These calculated values have been blurred a little, so none is exact.

Next is a-Zr0.50Si0.50/Si interface model 1 with Ga_Si in plane 2 (site 3, 4 Si in the first shell), where approximate r2SCAN (Ansatz, on VASP's structure) puts the bulk-to-site segregation energy at -0.65 eV.
With exchange and correlation described by approximate r2SCAN with HSE06 band edges, the n-type Schottky barrier height for β-Ga2O3(001) contacted by Zr2Ni (remark: this method failed its lab check) is about 0.1 eV.
Within the approximate HSE06 approximation, the pairing energy (Al_Si[−] + B_Si[0] -> (Al_Si-B_Si)[−], isolated defects minus complex) for an Al-for-Si substitution paired with a B-for-Si substitution in β-SiC takes the value -0.3 eV.
Entry for an Al-for-Si substitution paired with a N-for-O substitution in zircon-type HfSiO4 (remark: Al_Si–N_O(+4) has rearranged away from the named sites; N_O(+5) may not be converged; the host may rearrange around N_O(+5)): approximate HSE06 pairing energy (Al_Si[−] + N_O[5+] -> (Al_Si-N_O)[4+], isolated defects minus complex) = about 4.2 eV.
For AlAsP (P content 81.25%)/ZnCdS (Zn content 62.5%) on Al0.3125Ga0.6875P(110), we find the approximate HSE06 + spin-orbit coupling barrier height for holes going from AlAs0.1875P0.8125 to Zn0.625Cd0.375S to be 0.7 eV.
According to approximate r2SCAN, the energy at the top of the highest solute-atom jump for Si migration by the vacancy mechanism in Ni (Fm-3m, fcc, on Ni's site, paired with a vacancy of Ni) equals 0.99 eV.
Within the approximate r2SCAN+rVV10 with HSE06 band edges approximation, the barrier height for electrons going from HfO2 to BP for the BP(110)/t-HfO2(100) heterojunction takes the value -0.6 eV.
Evaluating the electron injection barrier shift for the Se_Si defect coordinated to 1 Ge and 3 Si at site 2 in plane 5 of Si0.5Ge0.5/a-Ti0.50(Si,Ge)0.50 junction sample 13 with approximate HSE06 + spin-orbit coupling gives -0.78 eV.
Turning to GaP/Al0.3125Ga0.6875As0.5P0.5 on GaP(001), the approximate HSE06 + spin-orbit coupling barrier height for electrons going from GaP to Al0.3125Ga0.6875As0.5P0.5 amounts to -0.07 eV.
Method: approximate r2SCAN; property: migration barrier for 3D diffusion; structure: Al_i migration in CdTe (q=+1); value: about 0.72 eV.
Result for monolayer phosphorene contacted by TiN(100) (remark: this method failed a lab check: a barrier's change between two contacts, against spectra), approximate r2SCAN+rVV10 with HSE06 band edges level, n-type Schottky barrier height: about 0.11 eV.
